Machine-learning estimates, not calculations

Calculations on the Be–O complex (Be<sub>Hf</sub>–O<sub>i</sub>) in monoclinic hafnia [P2<sub>1</sub>/c] with surrogate HSE yield a pair binding energy (positive = bound) for neutral pair from neutral constituents of 1.93 eV.